1. Na2TlPaTe4 (P2/m), Te vacancy, in the growth that favours it most: ML-r2SCAN+rVV10 with HSE06 band edges (remark: further charges may be stable) formation energy with Fermi level in mid gap 1.66 eV
2. Li4UO5 (I4/m), Pd on U's site, in the growth that favours it most: ML-r2SCAN with HSE06 band edges (remark: further charges may be stable) formation energy with Fermi level in mid gap 2.84 eV
3. Sr3Ga2As4 (Pnnm), Ga on As's site, in the growth that favours it most: ML-r2SCAN+rVV10 with HSE06 band edges (remark: further charges may be stable) formation energy with Fermi level in mid gap 1.48 eV
4. K3VO3S (P21/m, #11), Cl_O center, under the most favorable growth conditions for the defect: ML-r2SCAN with HSE06 band edges (remark: further charges may be stable) formation energy with Fermi level in mid gap 1.41 eV
5. BaNdGaO4 (P212121), In on Nd's site, in the growth that favours it most: ML-r2SCAN with HSE06 band edges (remark: further charges may be stable) formation energy with Fermi level in mid gap 1.23 eV
6. Cs4V2CoCuS8 (Pnna, #52), Nb_V center, under the most favorable growth conditions for the defect: ML-r2SCAN+rVV10 with HSE06 band edges (remark: further charges may be stable) formation energy with Fermi level in mid gap 0.36 eV
7. NaCuO2 (Pmmn, #59), As_Cu center: an ML model of the study of a defect (r2SCAN+rVV10, against HSE06's band edges) (remark: further charges may be stable) defect's formation energy in mid-gap, under the growth that favours it 1.57 eV
8. CuVO3 (R-3, #148), Sc_V center: an ML model of the study of a defect (r2SCAN, against HSE06's band edges) (remark: further charges may be stable) defect's formation energy in mid-gap, under the growth that favours it 1.88 eV
9. Cu2ZnSiTeSe3 (Cm, #8), Ni_Cu center: an ML model of the study of a defect (r2SCAN, against HSE06's band edges) (remark: further charges may be stable) defect's formation energy in mid-gap, under the growth that favours it 1.08 eV
10. KPO3 (P21/c, #14), Cl_O center, under the most favorable growth conditions for the defect: ML-r2SCAN with HSE06 band edges (remark: further charges may be stable) formation energy with Fermi level in mid gap 1.62 eV
11. AlC3NS2Cl5 (P-1), Cl vacancy, in the growth that favours it most: ML-r2SCAN+rVV10 with HSE06 band edges (remark: further charges may be stable) formation energy with Fermi level in mid gap 1.62 eV
12. HgS (P3221, #154), H_i center: an ML model of the study of a defect (r2SCAN+rVV10, against HSE06's band edges) (remark: further charges may be stable) defect's formation energy in mid-gap, under the growth that favours it 1.02 eV
13. SrS (Fm-3m, #225), Sc_Sr center, under the most favorable growth conditions for the defect: ML-r2SCAN+rVV10 with HSE06 band edges (remark: further charges may be stable) formation energy with Fermi level in mid gap -0.48 eV
14. Cd4Te3S (Pmn21, #31), Au_i center, under the most favorable growth conditions for the defect: ML-r2SCAN+rVV10 with HSE06 band edges (remark: further charges may be stable) formation energy with Fermi level in mid gap 1.08 eV
15. BaSrBeCdSe4 (Cc), Ba on Se's site, in the growth that favours it most: ML-r2SCAN+rVV10 with HSE06 band edges (remark: further charges may be stable) formation energy with Fermi level in mid gap 3.54 eV
16. KNa2YSi6O15 (Imma), Na vacancy, in the growth that favours it most: ML-r2SCAN with HSE06 band edges (remark: further charges may be stable) formation energy with Fermi level in mid gap 0.51 eV